Surrogate-model predictions

HfO2 (Pca21), S on O's site next to Ta on Hf's site by ML-DFT-HSE06 -> pair binding energy (positive if bound) for S_O× + Ta_Hf′′ ⇌ (S_O-Ta_Hf)′′ 1.01 eV